Values estimated by a neural network for possibly hypothetical materials:

ML-RPBE gives the (11-23) facet of Y2In7GaH4Se9 (P6_3mc) a RPBE ΔE_ads(*N) of 0.9 eV.